Surrogate-model predictions for known or invented materials (not first-principles results).

Fm-3m KBr(110) on I-42d AgAlTe2(110) | ML-r2SCAN+rVV10 with HSE06 band edges | valence-band edge of KBr above that of AgAlTe2 -2.7 eV
R-3m NaInS2(10-14) on Fm-3m NaCl(100) | ML-r2SCAN+rVV10 with HSE06 band edges | valence-band edge of NaInS2 above that of NaCl 1.9 eV
MgTi2O5 (110) [Cmcm] with a CdCl2 (0001) [R-3m] overlayer | ML-r2SCAN+rVV10 with HSE06 band edges | valence-band edge of CdCl2 above that of MgTi2O5 -1.1 eV
KHoS2 (0001) [R-3m] with a Ca3BiN (110) [Pm-3m] overlayer | ML-r2SCAN+rVV10 with HSE06 band edges (remark: 4f levels left out) | valence-band edge of Ca3BiN above that of KHoS2 2.9 eV
Fm-3m ThO2(110) on C2/m Ga2O3(100) | ML-r2SCAN+rVV10 with HSE06 band edges | valence-band edge of ThO2 above that of Ga2O3 0.5 eV
Immm RbO(011) on I4/mcm TlInSe2(100) | ML-r2SCAN+rVV10 with HSE06 band edges | valence-band edge of RbO above that of TlInSe2 0.6 eV
BaO (100) [Fm-3m] with an InSb (100) [F-43m] overlayer | ML-r2SCAN+rVV10 with HSE06 band edges | valence-band edge of InSb above that of BaO 2.2 eV
Fm-3m NaI(100) on F-43m BP(110) | ML-r2SCAN+rVV10 with HSE06 band edges | valence-band edge of NaI above that of BP -1.0 eV
Fm-3m HfO2(111) on P63/mmc LaSeF(0001) | ML-r2SCAN+rVV10 with HSE06 band edges | valence-band edge of HfO2 above that of LaSeF -2.4 eV
SrS2 (112) [I4/mcm] with a PbS (110) [Fm-3m] overlayer | ML-r2SCAN+rVV10 with HSE06 band edges | valence-band edge of PbS above that of SrS2 0.3 eV
InGaN2 (100) [Pmc21] [wurtzite (11-20)] with a SrO (100) [Fm-3m] overlayer | ML-r2SCAN+rVV10 with HSE06 band edges | valence-band edge of SrO above that of InGaN2 -1.8 eV
NiF2 (110) [P42/mnm] with a Si3Ge (112) [P-4m2] [diamond structure (110)] overlayer, coincidence cell 4 | ML-r2SCAN+rVV10 with HSE06 band edges | valence-band edge of Si3Ge above that of NiF2 3.4 eV